compound	symmetry	functional	ρ<sub>calc</sub> [g/cm³]
Ni2FeS3	Imm2	ML-r²SCAN	4.52